Estimates, from a fitted model

For each compound: ML-estimated band gap [eV]; ML-estimated highest optical phonon frequency [wavenumbers]; ML-estimated total thermal conductivity [W/(m K)]
GaCrAs₂: 0.71 300 7.0
Gd2CuGa4O10: 2.97 770 3.08
Ba₂ScInTe₅: 1.23 240 0.69
Cu₀.₈₈Ga₀.₈₁₅Ge₀.₁₆₈₃Si₀.₀₀₁₇S₂ (space group I4̄2d): 2.22 400 2.91
KHfPS5: 2.59 580 1.25
Na2Ga2SiS6: 3.64 550 1.43
Cs₂Sn₀.₉₅In₀.₀₈I₅.₉₂: 1.22 170 0.399
CeTeO₄: 2.75 760 2.60